Learned estimates of DFT results for materials that may not exist (not calculations).

| Compound | Space group | Theory | Lowest principal unscreened plasma frequency [eV] |
|---|---|---|---|
| La5C4S | P4/mmm, tetragonal | ML-r²SCAN | 1.22 |
| SrAg7Cu5 | Imm2, orthorhombic | ML-r²SCAN | 5.22 |
| U3Fe2C5 | I4/mmm | ML-r²SCAN | 1.65 |
| Ti35Fe28Ru2Pt10Rh3 | P4mm, tetragonal | ML-r²SCAN | 2.19 |